cubic LiCl(100) grown on orthorhombic IrGe(101) / ML-r²SCAN+rVV10 (remark: this method failed a lab check) / work of separation: 0.4 J/m²
I4/mmm VNi3(112) on Pnma Cr3C2(001) / ML-r²SCAN+rVV10 (remark: this method failed a lab check) / work of separation: 5.3 J/m²
face-centered cubic Pt(111) grown on rhombohedral CaGa2As2(10-14) / ML-r²SCAN+rVV10 (remark: this method failed a lab check) / work of separation: 2.4 J/m²
cubic AlP(110) grown on orthorhombic InOF(101) / ML-r²SCAN+rVV10 (remark: this method failed a lab check) / work of separation: 1.6 J/m²
face-centered cubic Pt(111) grown on tetragonal Ni3P(110) / ML-r²SCAN+rVV10 (remark: this method failed a lab check) / work of separation: 3.3 J/m²
Pm-3m LuMg(111) on Pm-3m RuAl(110) / ML-r²SCAN+rVV10 (remark: this method failed a lab check) / work of separation: 3.4 J/m²
R-3m Pt2Te3(0001) on P4/nbm BaAl2Te4(100) / ML-r²SCAN+rVV10 (remark: this method failed a lab check) / work of separation: 0.2 J/m²
P3121 GeO2(10-11) on P21/c La2SiO5(10-1) / ML-r²SCAN+rVV10 (remark: this method failed a lab check) / work of separation: 1.5 J/m²
tetragonal Mo3B2(100) grown on rhombohedral YOF(0001) / ML-r²SCAN+rVV10 (remark: this method failed a lab check) / work of separation: 0.8 J/m²
rhombohedral KPrTe2(10-14) grown on tetragonal MnO2(100) / ML-r²SCAN+rVV10 (remark: this method failed a lab check) / work of separation: 1.1 J/m²
body-centered cubic Na(110) grown on orthorhombic Cu3Sn(100) / ML-r²SCAN+rVV10 (remark: this method failed a lab check) / work of separation: 1.2 J/m²
monoclinic HfZrO4(001) [ferroelectric hafnia (100)] grown on orthorhombic SrHfO3(010) / ML-r²SCAN+rVV10 (remark: this method failed a lab check) / work of separation: 2.3 J/m²
cubic NbO(100) grown on cubic PbSe(111) / ML-r²SCAN+rVV10 (remark: this method failed a lab check) / work of separation: 1.9 J/m²
rhombohedral RbTmO2(0001) grown on cubic ZnSe(110) / ML-r²SCAN+rVV10 (remark: this method failed a lab check) / work of separation: 0.2 J/m²
tetragonal TaO2(100) grown on Cu3Au-type VIr3(111) / ML-r²SCAN+rVV10 (remark: this method failed a lab check) / work of separation: 2.9 J/m²
P-3m1 HfTe2(0001) on R3m InSe(0001) / ML-r²SCAN+rVV10 (remark: this method failed a lab check) / work of separation: 0.2 J/m²
tetragonal Sn(100) grown on trigonal Nd2O2S(0001) / ML-r²SCAN+rVV10 (remark: this method failed a lab check) / work of separation: 0.6 J/m²
P3121 GaPO4(0001) on P-3m1 Nd2O2Se(0001) / ML-r²SCAN+rVV10 (remark: this method failed a lab check) / work of separation: 1.8 J/m²
cubic AuZn(100) grown on tetragonal BiOI(001) / ML-r²SCAN+rVV10 (remark: this method failed a lab check) / work of separation: 0.5 J/m²
orthorhombic BeSiN2(010) grown on hexagonal WC(10-10) / ML-r²SCAN+rVV10 (remark: this method failed a lab check) / work of separation: 2.5 J/m²
hexagonal BN(0001) grown on monoclinic VS4(11-1) / ML-r²SCAN+rVV10 (remark: this method failed a lab check) / work of separation: 0.3 J/m²
trigonal La2O3(01-11) grown on orthorhombic LaRhO3(110) / ML-r²SCAN+rVV10 (remark: this method failed a lab check) / work of separation: 1.8 J/m²
cubic perovskite KMgH3(110) grown on cubic ZnTe(110) / ML-r²SCAN+rVV10 (remark: this method failed a lab check) / work of separation: 0.8 J/m²
rhombohedral Bi2Se3(0001) grown on cubic BaF2(111) / ML-r²SCAN+rVV10 (remark: this method failed a lab check) / work of separation: 0.2 J/m²